A machine-learned model estimated all of the following values to approximate the stated functional; they are not calculations or measurements. Some random noise has been added.

At the ML-predicted r²SCAN level, the minimum segregation energy (interface minus semiconductor interior, at the most favourable site) for boron on the Si sublattice where VGe<sub>2</sub> meets SiGe (110) (remark: an idealized interface) is about -0.2 eV.
Applied to the sulfur interstitial at the boundary between Si (100) and a film of HfSn (remark: an idealized interface), ML-predicted r²SCAN gives the segregation energy per dopant atom as about -2.25 eV.
For a defect pair of a Ga atom occupying a Si lattice site and a Te atom occupying a C lattice site in 4H-SiC, ML-predicted HSE06 gives the binding energy (positive if they attract) (between neutral defects) as about 4.0 eV.
The ML-predicted r²SCAN+rVV10 data give the relaxed work of separation (cost per unit area of detaching the film, with the impurity on the more favourable face) for Pd (111) on tetragonal zirconia-structured ZrO<sub>2</sub> (101) with 11.0 atoms of sulfur per square nanometre trapped beneath the film (remark: this method failed a lab check: a work of adhesion's change between two substrates) as about 0.6 J m⁻².
For the Mo<sub>3</sub>Ge/Si (111) interface with an interstitial zirconium atom (remark: an idealized interface), the best-site segregation energy at the ML-predicted r²SCAN level of theory is about -3.8 eV.
The entry for the In (101)/baddeleyite-structured ZrO<sub>2</sub> (111) junction incorporating 2.7e14 atoms/cm² of fluorine (remark: this method failed a lab check: a work of adhesion's change between two substrates) records the ML-predicted r²SCAN+rVV10 impurity-modified work of separation as 1.1 J m⁻².
For the relaxed separation work for the Ir (111)/baddeleyite-structured ZrO<sub>2</sub> (111) interface after the addition of 1.0e15 atoms/cm² of chlorine (remark: not checked against measurements), the ML-predicted r²SCAN value is 0.2 J m⁻².
The table lists the ML-predicted r²SCAN segregation energy (final minus initial energy as the dopant leaves the semiconductor interior for the best interface site) for a single nickel interstitial at the buried interface of PdSn (relaxed from COD 9008938)-covered Si (111) (remark: an idealized interface) as about -1.25 eV.
We consider a single tin atom replacing Si at an interface site in the a-Hf<sub>0.5</sub>Zr<sub>0.5</sub>O<sub>1.45</sub>N<sub>0.36</sub>/Si (100) stack (remark: an idealized interface; a learned potential made the glass), for which the ML-predicted r²SCAN interfacial segregation energy is about -0.45 eV.
In this work, the sequential binding energy (energy with which the preformed neutral cluster holds one further neutral interstitial) for an extra zirconium atom between lattice sites held at the dopant-decorated vacancy N4V in diamond cubic Si (Fd-3m) at the ML-predicted HSE06 level is 1.1 eV.
Applied to Ag (001) in contact with PtCoO<sub>2</sub> (01-12) across an interface containing oxygen at a dose of 8.1e14 cm^-2 (remark: not checked against measurements), ML-predicted r²SCAN gives the work of separation (relaxed, with the impurity staying on whichever surface gives the lower energy) as 1.4 J m⁻².
In this work, the interstitial trapping energy (energy before capture minus energy after, neutral charge states throughout) for interstitial manganese bound to the dopant-decorated vacancy P4V in elemental silicon (Si) at the ML-predicted HSE06 level is about 2.4 eV.
